Values estimated by a neural network for known or invented materials.

ZrPt2Li [No. 139]
functional: ML-r2SCAN
interband imaginary permittivity ε″ at 1 eV: 15.1

Rb10Zr5Ga4As6O30 [No. 9]
functional: ML-r2SCAN
energy separation between the two highest valence bands: 0.024 eV

amorphous (Y2O3)0.57(Al2O3)0.43
functional: ML-r2SCAN+rVV10
remark: a learned potential made the glass
average cation coordination: 5.50

hexagonal GaN(0001)B with a TiAl(110) overlayer, fit 3
functional: ML-r2SCAN+rVV10
minimum distance across the interface d_min: 1.91 Å